Machine-learning estimates for real and hypothetical materials

When Ho2CuO4 (I213) is calculated with ML-PBEsol+U, the static permittivity is 15.9. When Hf4CsO7N (C2/c) is calculated with ML-r2SCAN, the static permittivity is 12.9. We ran ML-r2SCAN on H27C28N14ClO7 (C2/c) and found that its static permittivity is 4.35. We ran ML-r2SCAN on Na3Zn2ClF6 (R-3c) and found that its static permittivity is 7.6. When Tl(AsF6)2 (P-1) is calculated with ML-r²SCAN+rVV10 and HSE06, the static permittivity is 5.96. We ran ML-r²SCANh on RbKSc2S4 (C2/c) and found that its static permittivity is 12.7. We ran ML-r²SCANh on ordered ZnTe0.5S0.5 (Pna21) and found that its static permittivity is 9.2. We ran ML-r2SCAN on ZnTi4Ca2SrO12 (R3) and found that its static permittivity is 79. When Ba2AlTaO6 (barium aluminum tantalate) (P63/mmc) is calculated with ML-r²SCAN, with PBEsol+U's ε∞, the static permittivity is 22.9. When SrTe3O8 (P42/m) is calculated with ML-r2SCAN, the static permittivity is 23.0. When CeHSe (I41md) is calculated with ML-HSE06+D3, the static permittivity is 18.8. When MoPbInO6 (P42nm) is calculated with ML-PBEsol+U, the static permittivity is 32.2.